The following values are all machine-learning estimates of the named functional's results, rather than calculations or measurements. Some random noise has been added.

System: Ge (Fd-3m) containing the Pd interstitial and In occupying one Ge site as nearest neighbours; functional: surrogate HSE06; pair binding energy (neutral charge states, negative if unbound): about 0.8 eV.
Method: surrogate r2SCAN; property: interface segregation energy (referenced to the dopant inside the semiconductor, negative if the best interface site attracts it); structure: a single Ti interstitial at the junction of Au2Ga (relaxed from COD 1510410) and Si(110) (remark: an idealized interface); value: -1.5 eV.
Checked the surrogate HSE06 pair binding strength (energy by which the neutral pair lies below its separate neutral constituents) for the Mn_B substitutional defect and one O atom in an interstitial position in adjacent positions in the BAs (F-43m) lattice and got about 1.0 eV.
For the Zn_i defect at an interface site in the Hf5Ge3 (Mn5Si3 type)/Si(001) stack (remark: an idealized interface), surrogate r2SCAN gives the best-site segregation energy (interface minus semiconductor interior) as -2.5 eV.
The impurity-modified work of separation obtained with surrogate r2SCAN for Pd(001) deposited over H at 1/3 monolayer coverage on O-ended delafossite-type PtCoO2(0001) (remark: not checked against measurements) is 0.7 J/m2.
With surrogate r2SCAN, the bulk-to-interface transfer energy (dopant energy at the best interface site minus that in the semiconductor) for an interstitial Zr atom at the CuAl (relaxed from COD 9017528)/Si(001) interface (remark: an idealized interface) is about -2.7 eV.
